Q: What does ML-r²SCAN give for the amorphous Al2O3–Sn3Ir interface (remark: a learned potential made the glass; this method failed a lab check)?
A: The metal gate effective work function is 4.24 eV.

Q: What does ML-r2SCAN+rVV10 give for Se25In15Te51S9 glass (remark: a learned potential made the glass)?
A: The ΔE_form is -0.14 eV/atom.

Q: What does ML-r2SCAN+rVV10 give for NaF(100) on top of ZrCoBi(110) (remark: this method failed a lab check)?
A: The W_sep is 0.53 J/m^2.

Task: estimate the ML-HSE06 result for Na3Y2LaF12 (Pmn21, no. 31).
Answer: estimated VBM–CBM gap 9.31 eV

Task: estimate the ML-HSE06 result for MnBi2NaO6 (R3, no. 146).
Answer: high-frequency relative permittivity 6.52

Q: What does ML-HSE06 with spin–orbit coupling give for InP/AlAs on GaSb(001) (remark: this method failed a lab check)?
A: The Ec(AlAs) - Ec(InP) is 0.35 eV.

Task: estimate the ML-r²SCAN result for paired Zn-on-Pd and Pd-on-Zn antisites in ZnPdZr (P63/mmc, no. 194) (charge: 0).
Answer: E_f (close antisite pair) 0.49 eV

Task: estimate the ML-r2SCAN+rVV10 result for LiCa3MnMo3O16 (P-4).
Answer: ΔHf -2.46 eV/atom